Learned estimates of DFT results for known or invented materials (not calculations):

- Sr3La6NiAgRh28 (space group R3m): ML-r2SCAN ħω_p 3.0 eV
- Sr₂Ni₃Sn₄Sb (space group P4̄m2): ML-r2SCAN ħω_p 3.8 eV
- Ti₃Pt₂₅ (space group P2/m): ML-r2SCAN ħω_p 3.9 eV
- ZrTi5Al3 (space group P63/mcm): ML-r2SCAN ħω_p 2.5 eV